Machine-learning estimates, not calculations

ScAlN2(010) (Pmc21) [wurtzite (10-10)]/HfO2(001) (P42/nmc) interface; estimated r²SCAN+rVV10; W_sep 2.28 J m-2
Nb5Se4(110) (I4/m)/BeF2(10-10) (P3121) interface; estimated r²SCAN+rVV10 (remark: this method failed a lab check: work of separation); W_sep 0.61 J m-2
V3Si(110) (Pm-3n)/LuRh2(111) (Fd-3m) interface; estimated r²SCAN+rVV10; W_sep 5.09 J m-2
TaC(100) (Fm-3m)/La2O2Te(101) (I4/mmm) interface; estimated r²SCAN+rVV10 (remark: this method failed a lab check: work of separation); W_sep 0.66 J m-2
Im-3m Nb(110) on P21/m Pt6Si5(001); estimated r²SCAN+rVV10; W_sep 4.3 J m-2
Pm-3m HoRh(110) on P6/mmm NdGa2(10-11); estimated r²SCAN+rVV10; W_sep 2.45 J m-2
SrPd5(10-10) (P6/mmm)/In(110) (I4/mmm) interface; estimated r²SCAN+rVV10; W_sep 3.44 J m-2
KMgF3(100) (Pm-3m)/LaCuOS(102) (P4/nmm) interface; estimated r²SCAN+rVV10; W_sep 0.91 J m-2
PdHg(101) (P4/mmm)/BaMoO3(111) (Pm-3m) interface; estimated r²SCAN+rVV10; W_sep 2.31 J m-2
Pm-3m ThTe(110) on Pnma LaGaO3(100); estimated r²SCAN+rVV10 (remark: this method failed a lab check: work of separation); W_sep 1.98 J m-2
HoRh(110) (Pm-3m)/MoO2(101) (P42/mnm) interface; estimated r²SCAN+rVV10; W_sep 3 J m-2
AuSn4(001) (Ccce)/InBi(001) (P4/nmm) interface; estimated r²SCAN+rVV10; W_sep 0.58 J m-2
Pm-3n Nb3Pt(111) on Fm-3m La(111); estimated r²SCAN+rVV10; W_sep 3.27 J m-2
Fm-3m Pt(100) on Pnnm CaCl2(010); estimated r²SCAN+rVV10 (remark: this method failed a lab check: work of separation); W_sep 0.81 J m-2
P63/mmc Re(0001) on I41md TaP(001); estimated r²SCAN+rVV10; W_sep 5.38 J m-2
LuIr2(111) (Fd-3m)/HfW2(111) (Fd-3m) interface; estimated r²SCAN+rVV10; W_sep 6.76 J m-2